Estimates from a network trained on simulations for known or invented materials

According to ML-r2SCAN+rVV10, Ba3CaMn3Se5S2 [#65] has a bulk modulus B0 of 49.7 GPa.

According to ML-DFT-r2SCAN, the (011) face of SrMnO3 [#62] has a γ_surf of 1.10 J m⁻².

According to ML-r2SCAN+rVV10 with HSE06 band edges, F-43m CdTe(110) on P21/m Zn3Mo2O9(001) has a valence band offset (CdTe relative to Zn3Mo2O9) of 1.95 eV.

According to ML-r2SCAN+rVV10, Ag2CdSnSe2S2 [#7] has a shear modulus G of 11.9 GPa.

At the ML-DFT-r2SCAN level, SnSe [#198] shows a clamped-ion permittivity ε∞ computed with the r2SCAN functional of 12.7.

According to ML-r2SCAN+rVV10 with HSE06 band edges, CuZn(110) on MgGa2O4(001) (spinel structure) has a φBn of 1.69 eV.

According to ML-DFT-r2SCAN, K4Zn3(PO4)3Cl [#218] has a predicted energy band gap of 4.72 eV.

At the ML-DFT-r2SCAN level, BaMgPF [P4/nmm] shows a static k value of 12.8.